Surrogate-model predictions

Within surrogate r2SCAN+rVV10, a tetragonal FePt (001)/tetragonal AlGaAs$_2$ (001) [zincblende (100)] junction (remark: this method failed a lab check: work of separation) is found to have a work of separation of 3.12 J/m².

Within surrogate r2SCAN+rVV10, an orthorhombic Pd$_7$Se$_4$ (010)/hexagonal PtSn (10$\bar{1}$0) junction is found to have a work of separation of 2 J/m².

Within surrogate r2SCAN+rVV10, P63/mmc Zr(0001) on C2/m TaTe2(20-1) is found to have a work of separation of 1.91 J/m².

a cubic ZrRu (110)/NaCl-type LiI (111) junction was studied in surrogate r2SCAN+rVV10 (remark: this method failed a lab check: work of separation), where its work of separation equals 0.93 J/m².

a monoclinic TaAs$_2$ (20$\bar{1}$)/tetragonal Ti$_5$Si$_4$ (101) junction was studied in surrogate r2SCAN+rVV10, where its work of separation equals 2.71 J/m².

Within surrogate r2SCAN+rVV10, a hexagonal Y$_5$Ge$_3$ (0001)/rhombohedral KLaS$_2$ (0001) junction (remark: this method failed a lab check: work of separation) is found to have a work of separation of 0.88 J/m².

Within surrogate r2SCAN+rVV10, a cubic GaP (110)/trigonal CaZn$_2$P$_2$ (0001) junction is found to have a work of separation of 0.57 J/m².

a body-centered cubic Li (110)/tetragonal VNi$_3$ (101) junction was studied in surrogate r2SCAN+rVV10, where its work of separation equals 2.73 J/m².

Within surrogate r2SCAN+rVV10, an orthorhombic FeAl$_6$ (001)/hexagonal Mg (0001) junction is found to have a work of separation of 1.52 J/m².

a hexagonal close-packed Os (0001)/monoclinic SrBi$_2$O$_4$ (100) junction was studied in surrogate r2SCAN+rVV10 (remark: this method failed a lab check: work of separation), where its work of separation equals 1.1 J/m².

Within surrogate r2SCAN+rVV10, a cubic FeCo (110)/orthorhombic PdSe$_2$ (001) junction (remark: this method failed a lab check: work of separation) is found to have a work of separation of 1.8 J/m².

Within surrogate r2SCAN+rVV10, P6/mmm YSi2(11-20) on I4/mmm Sr4As2O(110) (remark: this method failed a lab check: work of separation) is found to have a work of separation of 0.62 J/m².

Within surrogate r2SCAN+rVV10, I-42m Cu2CdSnS4(001) on C2/m Al2O3(100) is found to have a work of separation of 0.41 J/m².

a trigonal Ti$_3$O (10$\bar{1}$1)/face-centered cubic Al (110) junction was studied in surrogate r2SCAN+rVV10, where its work of separation equals 3.75 J/m².

an orthorhombic PtO$_2$ (010)/cubic RbI (110) junction was studied in surrogate r2SCAN+rVV10, where its work of separation equals 0.4 J/m².

Within surrogate r2SCAN+rVV10, Imma Ca3GeO(110) on P-3m1 Er2O2Se(0001) is found to have a work of separation of 1.37 J/m².